# Approximate values from a learned model for materials that may not exist

When amorphous Sb56Y35Al9 oxide is calculated with an ML model of a learned potential, the density is 4.7 g/cm³.
When amorphous As19Se70S11 is calculated with an ML model of a learned potential, the density is 3.9 g/cm³.
We ran an ML model of a learned potential on amorphous (SiO2)0.969(Sc2O3)0.031 and found that its density is 2.2 g/cm³.
When amorphous Si0.69Mg0.31O1.147N0.362 is calculated with an ML model of a learned potential, the density is 2.6 g/cm³.
When amorphous Si13As34Se33S20 is calculated with an ML model of a learned potential, the density is 3.4 g/cm³.
When amorphous Ga8As14Se54S24 is calculated with an ML model of a learned potential, the density is 3.8 g/cm³.
We ran an ML model of a learned potential on amorphous Ge31Se18S51 and found that its density is 2.8 g/cm³.
When amorphous Ge34As14Te43Se9 is calculated with an ML model of a learned potential, the density is 5.1 g/cm³.
We ran an ML model of a learned potential on amorphous Ga6As53Se41 and found that its density is 4.4 g/cm³.
When amorphous (SiO2)0.726(Ta2O5)0.274 is calculated with an ML model of a learned potential, the density is 4.2 g/cm³.
We ran an ML model of a learned potential on amorphous Si0.65Al0.29Y0.06O1.305N0.347 and found that its density is 2.8 g/cm³.
When amorphous (Al2O3)0.564(SiO2)0.291(Y2O3)0.145 is calculated with an ML model of a learned potential, the density is 3.2 g/cm³.
We ran an ML model of a learned potential on amorphous Si10Sb24Se7S59 and found that its density is 3.3 g/cm³.
We ran an ML model of a learned potential on amorphous Ge25Si13As10Te40Se12 and found that its density is 4.7 g/cm³.
When amorphous As55Te45 is calculated with an ML model of a learned potential, the density is 5.3 g/cm³.
We ran an ML model of a learned potential on amorphous Ti51Sr38As11 oxide and found that its density is 4.3 g/cm³.